Machine-learning estimates, not calculations

Pd$_2$B(101) [Pnnm] on top of ThRh$_3$(110) [Pm-3m]
functional: surrogate r2SCAN+rVV10
work of separation: 4.12 J m-2

MnAl(001) [P4/mmm] on top of AgScSe$_2$(10-10) [P-3m1]
functional: surrogate r2SCAN+rVV10
remark: this method failed a lab check: work of separation
work of separation: 1.77 J m-2

Ba$_3$SnO(110) [Pm-3m] on top of InGaSb$_2$(100) [P-4m2] [zincblende (110)]
functional: surrogate r2SCAN+rVV10
remark: this method failed a lab check: work of separation
work of separation: 1.08 J m-2

Sm(0001) [P6$_3$/mmc] on top of La$_4$Ti$_3$O$_{12}$(0001) [R-3]
functional: surrogate r2SCAN+rVV10
remark: this method failed a lab check: work of separation
work of separation: 1.76 J m-2